Learned estimates of DFT results for possibly hypothetical materials (not first-principles results).

compound	symmetry	case	method	remark	result
a-Ga48Sb18S25Se9	-	-	ML-r2SCAN+D3	a learned potential made the glass	form. energy -0.40 eV atom⁻¹
tetragonal Hf3ZrSi4O16	P-4m2	-	ML-HSE06	-	predicted band gap E_g 6.56 eV
cubic InAl3P4	P-43m	P-on-In antisite defect	ML-HSE06	further charges may be stable	ε(0/+) − E_v 1.59 eV
Fm-3m Pd(111) on Fm-3m MgO(100), fit 2	-	-	ML-r2SCAN+rVV10 with HSE06 band edges	this method failed a lab check	n-type Schottky barrier height 4.12 eV
tetragonal FePt (001) on a trigonal CaMg2As2 (0001) substrate, fit 3	-	-	ML-r2SCAN+rVV10 with HSE06 band edges	this method failed a lab check	n-type Schottky barrier height 0.69 eV
K2MoSi6O15	P-1	-	ML-r2SCAN	-	static dielectric constant 6.45
Al0.4375In0.5625As/Ga0.5625Al0.4375Sb interface grown on In0.75Al0.25As(001)	-	-	ML-HSE06 + SOC	this method failed a lab check	CBM of Al0.4375Ga0.5625Sb relative to In0.5625Al0.4375As 0.65 eV
Pb3Ir/a-HfSiO4 interface	-	-	ML-r2SCAN	a learned potential made the glass	work of adhesion W_ad for rigid separation 0.19 J/m^2
cubic LuMg (100) on a rhombohedral Al2O3 (0001) substrate	-	-	ML-r2SCAN+rVV10 with HSE06 band edges	this method failed a lab check	n-type Schottky barrier height 2.74 eV
Y4AgGa3	Imm2	neutral Ga vacancy, Ga-rich	ML-r2SCAN	-	defect formation energy 2.17 eV
orthorhombic Ti2Sn	Pnma	Ti_Sn–Sn_Ti double antisite, charge: 0	ML-r2SCAN	-	energy required to interchange two atoms on nearby lattice sites 1.80 eV
β-Al0.5In0.25Ga1.25O3/β-In0.5Al0.5GaO3 interface grown on β-AlIn0.25Ga0.75O3(010)	-	-	an ML model of a dielectric-dependent hybrid + SOC	this method failed a lab check	CBM of β-Al0.5In0.5GaO3 relative to β-Al0.5In0.25Ga1.25O3 -0.35 eV